Estimated by a model fitted to DFT

We ran surrogate HSE06 on a fluorine atom occupying an oxygen site next to a Li_i interstitial in monoclinic HfO2 (space group P21/c) (remark: shallow levels aren't counted) and found that its 0/-2 thermodynamic level (from VBM) is 5.61 eV.